Predictions of a model fitted to DFT for materials that may not exist (not first-principles results).

We ran ML-r²SCAN+U on trigonal Mn₃P₄Se₇O₇ (space group No. 164) and found that its formation energy is -1.32 eV/atom. When amorphous Si69Co19Hf12 oxide is calculated with ML-r²SCAN with HSE06's shift (remark: a learned potential made the glass; this method failed a lab check), the estimated Tauc bandgap E_g is 4.94 eV. When S₃₂Te₄₃Zr₂₅ glass is calculated with ML-r²SCAN+rVV10 (remark: a learned potential made the glass), the mass density (ρ) is 4.85 g/cm3. We ran ML-r2SCAN on a dilute W solute in Nb (space group Im-3m) and found that its solution energy relative to the elemental solute is -0.05 eV. When hexagonal Sr₃Ca₄Zn₄P₈ (space group No. 194) is calculated with ML-r²SCAN+rVV10, the modulus of rigidity is 45.0 GPa. When an O-site vacancy (V_O) in orthorhombic GeSi₂O₂N₂ (space group No. 60) is calculated with ML-HSE06 (remark: further charges may be stable), the ε(0/1+) − E_v is 1.15 eV. When In in the Ta matrix (T = 400 K) is calculated with ML-r2SCAN, the free energy of solute segregation to grain boundaries is -0.37 eV. We ran ML-r2SCAN on the (0001) surface of Mg10Zn3In3 (space group P-62m) and found that its work function Φ is 3.73 eV. When orthorhombic Zn₂C₃ (space group No. 58) is calculated with ML-r2SCAN, the mean linear CTE at 300 K is 8.6 ×10⁻⁶ K⁻¹. We ran ML-r²SCAN, from the Fermi surface on rhombohedral Ti₉Pt₂C₈ (space group No. 166) and found that its mean plasma frequency is 2.96 eV. When the (010) surface plane of orthorhombic SrB₂O₄ (space group No. 60) (from the bulk band edges) is calculated with ML-HSE06, the VBM depth below vacuum is 7.55 eV. When tetragonal CoNi₉IrPd (space group No. 123) is calculated with ML-r2SCAN, the formation energy is 0.03 eV/atom. When the β-In₂S₃(001)/hexagonal TlInS₂(101̄0) interface, fit 2 is calculated with ML-r²SCAN+rVV10 with HSE06 band edges, the valence band offset E_v(In₂S₃) − E_v(TlInS₂) is -1.10 eV. We ran ML-r²SCAN with HSE06 band edges on the PdH/diamond(111) interface (remark: this method failed a lab check) and found that its E_c − E_F at the interface is 4.33 eV. We ran ML-r2SCAN on Ra2Ba2O(O2)3 (space group Pmma) and found that its ion-clamped dielectric constant (r²SCAN) is 3.55. We ran ML-r²SCAN+rVV10 with HSE06 band edges on a substitutional F impurity at the O site (F_O) in monoclinic C₁₆H₁₂K₂O₆ (space group No. 14) (remark: further charges may be stable) and found that its ε(1-/0) − E_v is 4.55 eV. When Si₀.₆₄Y₀.₂Ti₀.₀₉Ta₀.₀₇O₁.₉₃₅ glass is calculated with ML-r2SCAN (remark: a learned potential made the glass), the energy of formation (E_form) is -3.10 eV/atom. We ran ML-r²SCAN+rVV10 on the (131) surface of ThGe (space group Cmcm) and found that its work function Φ is 3.20 eV. When Ca₀.₆₃Zn₀.₃Ge₀.₀₇O₁.₀₇ glass is calculated with ML-r²SCAN+rVV10 (remark: a learned potential made the glass), the mass density (ρ) is 3.80 g/cm3. We ran ML-r²SCAN with HSE06 band edges on a native Ta interstitial (Taᵢ) in M'-DyTaO₄ (at the chemical potential limit most favorable to the defect) (remark: further charges may be stable) and found that its energy of defect formation with the Fermi level at the gap centre is 1.66 eV. We ran ML-r2SCAN on Ge in dilute solid solution in cubic Ni (space group No. 225) and found that its solution energy relative to the elemental solute is -0.78 eV. When cubic Ge₃TiO₈ (space group No. 215) is calculated with ML-PBEsol, the total (electronic + ionic) dielectric constant is 9.0. We ran ML-r2SCAN on Cu in dilute solid solution in cubic Al (space group No. 213) and found that its solution energy relative to the elemental solute is -0.12 eV. We ran ML-r²SCAN+rVV10 on the (0001) surface plane of trigonal WSeO (space group No. 164) (from the bulk band edges) and found that its VBM depth below vacuum is 5.35 eV.